| formula | symmetry | case | functional | remark | result |
|---|---|---|---|---|---|
| SrPt2Al2 | I4/mmm | - | ML-DFT-r2SCAN | - | absorption cross section per unit volume of a small sphere in water from 700 to 1350 nm 4.02 μm²/μm³ |
| Zn4WO7 | F-43m | - | ML-r2SCAN shifted to the HSE06 gap | - | predicted absorption onset relative to the band gap 0.237 eV |
| La4Si8Pd5Ru5 | Fmmm | - | ML-DFT-r2SCAN | probably metallic, and in good metals electrons carry most of the heat | lower limit of lattice thermal conductivity 0.94 W/(m K) |
| Zn4AlO5 | I-4 | - | ML-DFT-r2SCAN | - | density 5.22 g/cm³ |
| silicon (110)–gadolinium hexaboride interface, with interfacial In | - | - | ML-r2SCAN with HSE06 band edges | this method failed a lab check; 4f levels left out | EF − Ev at the interface 0.59 eV |
| Sc5Cr4Pd | P4/mmm | - | ML-DFT-r2SCAN | - | LSPR quality factor −ε′/ε″ (λ = 633 nm) 0.05 |
| Ba12Bi6Te2S9O10 | P-1 | - | ML-DFT-r2SCAN | - | lattice contribution to the static dielectric constant 19.7 |
| Nb2VRu3 | P4/mmm | - | ML-DFT-r2SCAN | - | interband imaginary permittivity ε″ at 0.75 eV 58 |
| Sr2Rh3ZnAl4 | P-4m2 | - | ML-DFT-r2SCAN | - | binding energy per atom relative to free atoms (SOC included) 4.14 eV atom⁻¹ |
| aluminum arsenide/Hg0.1875Zn0.5Mg0.3125S heterojunction, (110) orientation, at the in-plane lattice constant of Si0.25Ge0.75 | - | - | ML-HSE06 + SOC | - | predicted bandgap of AlAs 1.90 eV |
| ZrWS | P2_1/m | - | ML-DFT-r2SCAN | - | r.m.s. Fermi speed 4.27 ×10⁵ m/s |
| Pm-3m TiTc(111) on Pnma LaLuO3(100) | - | - | ML-r2SCAN+rVV10 | - | interfacial dipole energy 1.63 eV |
| Ca3V2O8 | C2/m | neutral O vacancy, O-rich | ML-DFT-r2SCAN | - | ΔM_net 0.05 Bohr magnetons |
| C16H14OS | Pc | - | ML-DFT-HSE06 | - | predicted Eg^dir 3.53 eV |
| NaSr6Zn8Ga4Ag2Br9 | R-3m | - | ML-DFT-r2SCAN | - | daylight transmittance of a 10 nm film 37.8 % |
| Tl3Cd3Sb3PdSe5 | R3m | - | ML-r2SCAN + SOC | - | electronic band gap at the r2SCAN+SOC level 0.19 eV |